Estimated by a model fitted to DFT

Task: estimate the estimated HSE06 result for a nearest-neighbor pair of Mg on the In site and La on the In site in bixbyite In2O3.
Answer: binding energy, neutral complex from neutral partners 0.34 eV

Q: What does estimated HSE06 give for a single Ga atom replacing Zn and Mg substituting for In side by side in InGaZnO4 [P2/m] (an ordered alloy)?
A: The energy lowering upon pairing, Ga_Zn(+1) + Mg_In(0) → Ga_Zn–Mg_In(+1) is 0.02 eV.

Task: estimate the ML-predicted HSE06 result for Fe on the Ga sublattice and the Y-on-Ga substitution on neighbouring sites in wurtzite GaN.
Answer: defect-pair binding energy for Fe_Ga(0) + Y_Ga(0) → Fe_Ga–Y_Ga(0) 0.07 eV

Q: What does surrogate HSE06 give for a nearest-neighbor pair of a potassium interstitial and a gallium atom occupying a silicon site in diamond cubic Si [Fd-3m]?
A: The binding energy of the complex formed via Ga_Si(-1) + K_i(+1) → Ga_Si–K_i(0) is 0.6 eV.

Q: What does ML-estimated HSE06 give for the nearest-neighbour configuration of interstitial K and the Al_Ga substitutional defect in β-Ga2O3?
A: The binding energy (positive if they attract) (Fermi level at mid-gap) is 0.07 eV.

Q: What does ML-HSE06 give for a complex of barium substituting for hafnium and an Y_Zr substitution in Hf0.5Zr0.5O2 in hafnia's polar orthorhombic form, with Hf and Zr in alternate (001) planes?
A: The binding energy (positive if they attract) (Ba_Hf(-2) + Y_Zr(-1) → Ba_Hf–Y_Zr(-3)) is -0.18 eV.

Q: What does ML-HSE06 give for the In-on-Hf substitution adjacent to an interstitial K atom in monoclinic HfO2?
A: The charge-conserving binding energy for In_Hf(-1) + K_i(+1) → In_Hf–K_i(0) is 0.54 eV.

Q: What does ML-estimated HSE06 give for the first-neighbour pair formed by B occupying one Si site and the N_Si substitutional defect in 3C-SiC [F-43m]?
A: The complex binding energy for total charge 0 is 0.66 eV.

Task: estimate the ML-HSE06 result for C on Al's site next to Se on O's site in α-Al2O3.
Answer: binding energy of the complex formed via C_Al(+1) + Se_O(0) → C_Al–Se_O(+1) 1.91 eV

Q: What does surrogate HSE06 give for one Ca atom in place of a host Al atom in the first coordination shell of substitutional Mn on the Al site in wurtzite AlN [P63mc]?
A: The binding energy, neutral complex from neutral partners is 1.13 eV.